Compound; Theory; Remark; Result
melt-quenched amorphous Si0.69Ta0.31O1.192N0.642; ML-HSE06 hybrid DFT; a learned potential made the glass; estimated band gap (tail states included) 3.28 eV
melt-quenched amorphous Ge44Ga21Si5Te30; ML-HSE06 hybrid DFT; a learned potential made the glass; estimated band gap (tail states excluded) 1.55 eV
melt-quenched amorphous Si12Ga14Se74; ML-HSE06 hybrid DFT; a learned potential made the glass; estimated band gap (tail states excluded) 2.14 eV
melt-quenched amorphous 43.5Al2O3-47.3SiO2-9.2La2O3 (mol%); ML-HSE06 hybrid DFT; a learned potential made the glass; estimated band gap (tail states included) 5.53 eV
amorphous Ge43Ga13S30Te14; ML-HSE06 hybrid DFT; a learned potential made the glass; estimated band gap (tail states excluded) 1.70 eV
melt-quenched amorphous Mg0.45Ta0.34Ti0.11Al0.1O0.906N0.509; ML-r2SCAN meta-GGA; a learned potential made the glass; estimated band gap (tail states included) 2.58 eV
melt-quenched amorphous Si27Ga23Ge11Te20S19; ML-r²SCAN+D3; a learned potential made the glass; estimated band gap (tail states excluded) 1.49 eV
amorphous S58Sc33Ti9 oxide; ML-HSE06 hybrid DFT; a learned potential made the glass; estimated band gap (tail states included) 4.62 eV
melt-quenched amorphous Ga41Te59; ML-HSE06 hybrid DFT; a learned potential made the glass; estimated band gap (tail states excluded) 1.72 eV
melt-quenched amorphous Sb17Ge11Te46Se26; ML-r²SCAN+D3; a learned potential made the glass; estimated band gap (tail states excluded) 1.11 eV
amorphous Ge56Y37Ti7 oxide; ML-r2SCAN meta-GGA; a learned potential made the glass; estimated band gap (tail states included) 3.69 eV
melt-quenched amorphous Sb24Ge5Si9Te31Se31; ML-HSE06 hybrid DFT; a learned potential made the glass; estimated band gap (tail states excluded) 1.72 eV